Estimated by a model fitted to DFT

## argutite (GeO₂), (Hf_{Ge}–W_{Ge}) defect complex
ML-predicted HSE06 results
association energy (Fermi energy at mid-gap, energy cost of separating the pair): 0.19 eV

## monoclinic ZrO₂ (No. 14), interstitial Re diffusion, monoclinic, 1+ charge state
ML-predicted HSE06 results
migration barrier: 3.07 eV

## wurtzite GaN (P63mc), B on Ga's site next to interstitial Co
ML-predicted HSE06 results
association energy (B_{Ga}× + Coᵢ• → (B_{Ga}-Coᵢ)•, energy cost of separating the pair): 0.78 eV

## cubic BN, (Li_{B}–V_{N}) defect complex
ML-estimated HSE06 results
remark: shallow levels aren't counted
double donor level (2+/+) above Ev: 0.67 eV

## alpha-quartz SiO₂ (No. 154), (C_{O}–Sc_{Si}) defect complex
surrogate HSE06 results
association energy (C_{O}• + Sc_{Si}′ → (C_{O}-Sc_{Si})×, energy cost of separating the pair): 2.26 eV

## SiC (F-43m), Mg migration by the vacancy mechanism, 3C, on C's site, paired with a vacancy of C, charge -2
ML-predicted r2SCAN results
migration barrier: 4.75 eV

## HfO2 (Pca21), W on Hf's site next to interstitial Ni
surrogate HSE06 results
remark: shallow levels aren't counted
triple donor level (3+/2+) above Ev: 2.54 eV

## monoclinic InGaZnO₄ (No. 10), (In_{O}–Na_{In}) defect complex, an ordered alloy
surrogate HSE06 results
remark: shallow levels aren't counted
transition level (+/−) above Ev: 2.67 eV

## tetragonal SrTiO₃ (No. 140), interstitial Zn diffusion, tetragonal, 3+ charge state
ML-predicted r2SCAN results
migration barrier: 1.69 eV

## β-Si₃N₄, (Be_{Si}–Ga_{Si}) defect complex
ML-estimated HSE06 results
association energy (Be_{Si}× + Ga_{Si}× + h⁺ → (Be_{Si}-Ga_{Si})•, energy cost of separating the pair): 0.62 eV

## bixbyite Sc₂O₃, (B_{Sc}–Y_{Sc}) defect complex
ML-estimated HSE06 results
association energy (B_{Sc}′′ + Y_{Sc}× → (B_{Sc}-Y_{Sc})′′, energy cost of separating the pair): 0.41 eV

## c-BAs, (Be_{B}–N_{As}) defect complex
ML-predicted HSE06 results
association energy (Be_{B}′ + N_{As}× → (Be_{B}-N_{As})′, energy cost of separating the pair): 0.97 eV

## beta-Ga₂O₃ (No. 12), (Na_{Ga}–Nᵢ) defect complex
surrogate HSE06 results
remark: shallow levels aren't counted
donor level (+/0) below Ec: 3.29 eV

## diamond-cubic Ge (Fd-3m), P on Ge's site next to interstitial Ni
ML-HSE06 results
association energy (P_{Ge}• + Niᵢ× → (P_{Ge}-Niᵢ)•, energy cost of separating the pair): 0.02 eV

## 2H-WSe₂, (Be_{W}–Si_{W}) defect complex
estimated HSE06 results
remark: shallow levels aren't counted
acceptor level (0/−) below Ec: 1.03 eV

## CdTe (F-43m), Au migration by the interstitial mechanism, zinc-blende, charge +1
ML-predicted r2SCAN results
migration barrier: 0.48 eV